ML estimates (not first-principles results):

With ML-r2SCAN+rVV10 with HSE06 band edges, we obtain for RuAl(110) on SnO2(110) (rutile structure) an Ec − EF at the interface of -0.24 eV.
Calculations on the Pb (111)–Li2O (110) interface with ML-r2SCAN+rVV10 with HSE06 band edges yield an Ec − EF at the interface of 3.69 eV.
Calculations on Re(0001) on KBr(110) (rock salt structure) with ML-r2SCAN+rVV10 with HSE06 band edges yield an Ec − EF at the interface of 2.06 eV.
Calculations on the Pd (111)–ZnTiO3 (0001) interface with ML-r2SCAN+rVV10 with HSE06 band edges yield an Ec − EF at the interface of 2.63 eV.
Calculations on the Ag (111)–LiAlO2 (100) interface with ML-r2SCAN+rVV10 with HSE06 band edges yield an Ec − EF at the interface of 2.54 eV.
Calculations on the Zr (0001)–SrHfO3 (001) interface with ML-r2SCAN+rVV10 with HSE06 band edges yield an Ec − EF at the interface of 1.03 eV.
With ML-r2SCAN+rVV10 with HSE06 band edges, we obtain for Al3Sc(111) on ZrO2(210) (polar orthorhombic hafnia structure) an Ec − EF at the interface of 1.42 eV.
With ML-r2SCAN+rVV10 with HSE06 band edges, we obtain for Cd(0001) on ZnTiO3(10−14) (ilmenite structure) an Ec − EF at the interface of 0.87 eV.